compound; space group; theory; electron polaron mass [m_e]
B3InN4; R-3m, #166; ML-r²SCAN; 0.57
Ba4Ca2TeOs2PbO18; C2/m; ML-r²SCAN; 4.9